Cs3K3Te2O8 (Cc) was studied in ML-r2SCAN+U, where its conduction-band effective mass equals 1.29 m0. Within ML-r2SCAN+rVV10, a Ta3Al2C(110)/Sr3As4(110) junction (remark: this method failed a lab check) is found to have a work of separation per unit area of 2.16 J/m².